Estimates, from a fitted model

Columns: ML-estimated a lattice parameter [Å]; ML-estimated Debye θ [K]; ML-estimated thermal conductivity [W/(m K)]
sodium manganese indium fluoride Na2MnInF7 (P3_121) 8.16, 342, 1.90
nickel rhodium sulfide Ni8RhS8 (Fm-3m) 8.17, 386, 8.6
Ba0.995Eu0.005H0.2F1.8 (Fm-3m) 7.92, 268, 2.92
Ti3Te (I-4) 6.87, 278, 3.39
ScAl2Pt5 (I4/mmm) 3.913, 299, 30.5
Li2CaCdAs2O8 (P-3) 6.81, 410, 2.22
La3HfSn5 (P63/mcm) 8.36, 223, 6.0
P1 Se4 Tm1 (I4_1/acd) 10.45, 196, 1.73